Estimates, from a fitted model

For each compound: ML-estimated Young's modulus [GPa]; ML-estimated θ_D [kelvin]; ML-estimated bulk modulus B [gigapascals]
Y₄HfC₄N = 220, 480, 144
Cr3Bi = 120, 270, 97
Ba₃Hf₂Be₂O₉ = 180, 410, 133
PrAl₁₈Cu₁₀Pd₅ = 170, 430, 125
Sm₂Ga₄Se₄S₅ = 65, 260, 52
Y₃AlN = 180, 420, 94
Pt₅.₆₄Rh₀.₃₆ = 170, 240, 284
Hf₂TlC = 210, 320, 150
CaHo2Se4 = 67, 230, 59
MgGaHg = 55, 200, 56
STePb₂O₈ = 58, 240, 63
Zr₁.₀₂Ni₂Ge₁.₉₈ = 150, 350, 154
Cd₂N = 80, 230, 90
LaPt₂SnN = 140, 240, 148
Mn₆Pd₁₆Si₇ = 130, 270, 152
Li₂Se₀.₉₅S₀.₀₅ = 62, 400, 34.8